Surrogate-model predictions

1. ferroelectric orthorhombic HfO2, S on O's site next to Y on Hf's site: ML-estimated HSE06 (remark: shallow levels aren't counted) -1/-2 ionization level above the VBM 5.89 eV
2. diamond cubic Si, Sb on Si's site next to interstitial Cr: ML-HSE06 binding energy with pair and constituents neutral 0.08 eV
3. 4H-SiC, B on C's site next to Bi on C's site: ML-estimated HSE06 binding energy (positive if they attract) (between neutral defects) 2.86 eV
4. α-Al2O3, substitutional B on the Al site next to La substituting for Al: estimated HSE06 binding energy, neutral complex from neutral partners 0.63 eV